According to ML-r2SCAN+D3, amorphous Ge33S9Se49Si9 (remark: a learned potential made the glass) has an energy of formation (E<sub>form</sub>) of -0.24 eV per atom.
According to ML-r2SCAN+D3, amorphous S17Al8Se75 (remark: a learned potential made the glass) has an energy of formation (E<sub>form</sub>) of -0.06 eV per atom.
At the ML-r²SCAN level, amorphous Si39Al28Sc25Y8 oxynitride with 6% N (remark: a learned potential made the glass) shows an energy of formation (E<sub>form</sub>) of -3.11 eV per atom.
At the ML-r²SCAN level, amorphous Si<sub>0.66</sub>Al<sub>0.21</sub>Sc<sub>0.13</sub>O<sub>x</sub> (remark: a learned potential made the glass) shows an energy of formation (E<sub>form</sub>) of -3.04 eV per atom.
According to ML-r²SCAN, amorphous Al<sub>0.48</sub>Si<sub>0.45</sub>La<sub>0.07</sub>O<sub>x</sub> (remark: a learned potential made the glass) has an energy of formation (E<sub>form</sub>) of -3.07 eV per atom.
According to ML-r²SCAN, amorphous Si<sub>0.83</sub>Al<sub>0.1</sub>Y<sub>0.07</sub>O<sub>x</sub> (remark: a learned potential made the glass) has an energy of formation (E<sub>form</sub>) of -2.98 eV per atom.
At the ML-r2SCAN+D3 level, amorphous As<sub>0.39</sub>Se<sub>0.27</sub>Ge<sub>0.22</sub>S<sub>0.12</sub> (remark: a learned potential made the glass) shows an energy of formation (E<sub>form</sub>) of -0.04 eV per atom.
At the ML-r2SCAN+D3 level, amorphous S<sub>0.69</sub>As<sub>0.16</sub>Te<sub>0.15</sub> (remark: a learned potential made the glass) shows an energy of formation (E<sub>form</sub>) of 0.05 eV per atom.
At the ML-r²SCAN level, amorphous Si<sub>0.41</sub>Zn<sub>0.3</sub>Al<sub>0.23</sub>La<sub>0.06</sub>O<sub>x</sub> (remark: a learned potential made the glass) shows an energy of formation (E<sub>form</sub>) of -2.79 eV per atom.
At the ML-r²SCAN level, amorphous Sb62Y38 oxide (remark: a learned potential made the glass) shows an energy of formation (E<sub>form</sub>) of -2.44 eV per atom.
According to ML-r²SCAN, amorphous germanium yttrium oxynitride (Ge<sub>0.65</sub>Y<sub>0.35</sub>O<sub>1.07</sub>N<sub>0.503</sub>) (remark: a learned potential made the glass) has an energy of formation (E<sub>form</sub>) of -2.10 eV per atom.
At the ML-r2SCAN+D3 level, amorphous Se<sub>0.43</sub>Ge<sub>0.33</sub>S<sub>0.24</sub> (remark: a learned potential made the glass) shows an energy of formation (E<sub>form</sub>) of -0.20 eV per atom.
At the ML-r2SCAN+D3 level, amorphous As<sub>0.51</sub>Se<sub>0.42</sub>Si<sub>0.07</sub> (remark: a learned potential made the glass) shows an energy of formation (E<sub>form</sub>) of -0.05 eV per atom.
According to ML-r2SCAN+D3, amorphous Te<sub>0.61</sub>Ge<sub>0.17</sub>S<sub>0.12</sub>Sb<sub>0.1</sub> (remark: a learned potential made the glass) has an energy of formation (E<sub>form</sub>) of 0.00 eV per atom.
At the ML-r2SCAN+D3 level, amorphous S<sub>0.78</sub>As<sub>0.22</sub> (remark: a learned potential made the glass) shows an energy of formation (E<sub>form</sub>) of 0.01 eV per atom.
According to ML-r²SCAN, amorphous Sb79Al15La6 oxide (remark: a learned potential made the glass) has an energy of formation (E<sub>form</sub>) of -2.05 eV per atom.
At the ML-r2SCAN+D3 level, amorphous Te<sub>0.45</sub>Ga<sub>0.21</sub>Sb<sub>0.18</sub>S<sub>0.16</sub> (remark: a learned potential made the glass) shows an energy of formation (E<sub>form</sub>) of -0.25 eV per atom.
According to ML-r²SCAN, amorphous Al59Si41 oxynitride with 18% N (remark: a learned potential made the glass) has an energy of formation (E<sub>form</sub>) of -2.64 eV per atom.
At the ML-r²SCAN level, amorphous Ti39Si32Y29 oxide (remark: a learned potential made the glass) shows an energy of formation (E<sub>form</sub>) of -3.22 eV per atom.
At the ML-r2SCAN+D3 level, amorphous Te19Ge24Sc15Se42 (remark: a learned potential made the glass) shows an energy of formation (E<sub>form</sub>) of -0.40 eV per atom.
According to ML-r2SCAN+D3, amorphous S<sub>0.83</sub>As<sub>0.17</sub> (remark: a learned potential made the glass) has an energy of formation (E<sub>form</sub>) of 0.02 eV per atom.
At the ML-r²SCAN level, amorphous Ge<sub>0.41</sub>Sc<sub>0.31</sub>La<sub>0.28</sub>O<sub>x</sub> (remark: a learned potential made the glass) shows an energy of formation (E<sub>form</sub>) of -3.01 eV per atom.
According to ML-r2SCAN+D3, amorphous Sc<sub>0.51</sub>Te<sub>0.49</sub> (remark: a learned potential made the glass) has an energy of formation (E<sub>form</sub>) of -1.38 eV per atom.
At the ML-r2SCAN+D3 level, amorphous Ge<sub>0.87</sub>Sb<sub>0.13</sub> (remark: a learned potential made the glass) shows an energy of formation (E<sub>form</sub>) of -0.09 eV per atom.